Predictions of a model fitted to DFT for real and hypothetical materials (not simulated directly).

triclinic CoDy2Mo2O14S2 in P-1, triclinic | ML-r2SCAN+U shifted to the HSE06 gap | optical absorption coefficient for vertical transitions at a wavelength of 589 nm 0.0 per μm
NiTaO4 in I41md | ML-r2SCAN shifted to the HSE06 gap | optical absorption coefficient for vertical transitions at a wavelength of 589 nm 7.5 per μm
tetragonal O6Sr3W in I41/a, tetragonal | ML-r2SCAN+U shifted to the HSE06 gap | optical absorption coefficient for vertical transitions at a wavelength of 589 nm 0.0 per μm
tetragonal BeF12Li6Zr in I41/amd, tetragonal | ML-r2SCAN shifted to the HSE06 gap + spin-orbit coupling | optical absorption coefficient for vertical transitions at a wavelength of 589 nm 0.0 per μm
orthorhombic BaLi4S3 in Cmme, orthorhombic | ML-r2SCAN+rVV10 shifted to the HSE06 gap | optical absorption coefficient for vertical transitions at a wavelength of 589 nm 0.0 per μm
monoclinic AgCs3F7 in Cm, monoclinic | ML-r2SCAN shifted to the HSE06 gap | optical absorption coefficient for vertical transitions at a wavelength of 589 nm 1.1 per μm
rhombohedral AuIO2Sr2 in R-3m, rhombohedral | ML-r2SCAN shifted to the HSE06 gap | optical absorption coefficient for vertical transitions at a wavelength of 589 nm 0.0 per μm
monoclinic Ca2K3O6Rh in C2/m, monoclinic | ML-r2SCAN shifted to the HSE06 gap | optical absorption coefficient for vertical transitions at a wavelength of 589 nm 5.5 per μm
triclinic Ba2Ir2Nb4O15 in P-1, triclinic | ML-r2SCAN shifted to the HSE06 gap | optical absorption coefficient for vertical transitions at a wavelength of 589 nm 0.0 per μm
FrTaTeO6 in Imma | ML-r2SCAN shifted to the HSE06 gap | optical absorption coefficient for vertical transitions at a wavelength of 589 nm 0.0 per μm
monoclinic CsO4Te in P21/c, monoclinic | ML-r2SCAN shifted to the HSE06 gap + spin-orbit coupling | optical absorption coefficient for vertical transitions at a wavelength of 589 nm 0.0 per μm
S17H11SbO in P-1 | ML-r2SCAN+rVV10 shifted to the HSE06 gap | optical absorption coefficient for vertical transitions at a wavelength of 589 nm 0.0 per μm
orthorhombic CaPo4Y2 in Cmcm, orthorhombic | ML-r2SCAN shifted to the HSE06 gap + spin-orbit coupling | optical absorption coefficient for vertical transitions at a wavelength of 589 nm 19.2 per μm
hexagonal CsHLuP in P63mc, hexagonal | ML-r2SCAN shifted to the HSE06 gap | optical absorption coefficient for vertical transitions at a wavelength of 589 nm 0.0 per μm
InHf5(CrO4)6 in P1 | ML-r2SCAN+U shifted to the HSE06 gap | optical absorption coefficient for vertical transitions at a wavelength of 589 nm 3.9 per μm
Li3BaMnN3 in Pm | ML-r2SCAN shifted to the HSE06 gap | optical absorption coefficient for vertical transitions at a wavelength of 589 nm 5.4 per μm
orthorhombic F5Fr2Ga in Pmma, orthorhombic | ML-r2SCAN shifted to the HSE06 gap | optical absorption coefficient for vertical transitions at a wavelength of 589 nm 0.0 per μm
trigonal O7PbV2 in P-31c, trigonal | ML-r2SCAN shifted to the HSE06 gap | optical absorption coefficient for vertical transitions at a wavelength of 589 nm 0.0 per μm
Na2TlCrBr6 in R3 | ML-r2SCAN+U+rVV10 shifted to the HSE06 gap | optical absorption coefficient for vertical transitions at a wavelength of 589 nm 0.0 per μm
monoclinic AtBa2FO in C2/m, monoclinic | ML-r2SCAN shifted to the HSE06 gap + spin-orbit coupling | optical absorption coefficient for vertical transitions at a wavelength of 589 nm 0.0 per μm
Li5SiP3 in P21/c | ML-r2SCAN shifted to the HSE06 gap | optical absorption coefficient for vertical transitions at a wavelength of 589 nm 0.2 per μm
C28H30N4O2S2 in P-1 | ML-r2SCAN+rVV10 shifted to the HSE06 gap | optical absorption coefficient for vertical transitions at a wavelength of 589 nm 0.0 per μm
monoclinic AsGeMgP in Cc, monoclinic | ML-r2SCAN+rVV10 shifted to the HSE06 gap | optical absorption coefficient for vertical transitions at a wavelength of 589 nm 0.7 per μm
tetragonal CuRbTe2Zn in I-4m2, tetragonal | ML-r2SCAN+rVV10 shifted to the HSE06 gap | optical absorption coefficient for vertical transitions at a wavelength of 589 nm 0.7 per μm
orthorhombic I3Tm in Cmcm, orthorhombic | ML-r2SCAN shifted to the HSE06 gap + spin-orbit coupling | optical absorption coefficient for vertical transitions at a wavelength of 589 nm 0.0 per μm
monoclinic CdO8Sc4Zn in P21, monoclinic | ML-r2SCAN shifted to the HSE06 gap | optical absorption coefficient for vertical transitions at a wavelength of 589 nm 0.0 per μm
monoclinic Ga4O10RuTi in C2/m, monoclinic | ML-r2SCAN shifted to the HSE06 gap | optical absorption coefficient for vertical transitions at a wavelength of 589 nm 0.0 per μm
cubic Ca2O12Rb2Te3 in P213, cubic | ML-r2SCAN shifted to the HSE06 gap | optical absorption coefficient for vertical transitions at a wavelength of 589 nm 0.0 per μm
monoclinic Ac2CaLi2O5 in C2/m, monoclinic | ML-r2SCAN shifted to the HSE06 gap | optical absorption coefficient for vertical transitions at a wavelength of 589 nm 0.0 per μm
monoclinic CaLaN4Tc in P21/m, monoclinic | ML-r2SCAN shifted to the HSE06 gap | optical absorption coefficient for vertical transitions at a wavelength of 589 nm 0.0 per μm
monoclinic CuO5TeTi in C2/m, monoclinic | ML-r2SCAN+rVV10 shifted to the HSE06 gap | optical absorption coefficient for vertical transitions at a wavelength of 589 nm 0.0 per μm
monoclinic Li2Mg2S6U in C2/m, monoclinic | ML-r2SCAN shifted to the HSE06 gap | optical absorption coefficient for vertical transitions at a wavelength of 589 nm 0.0 per μm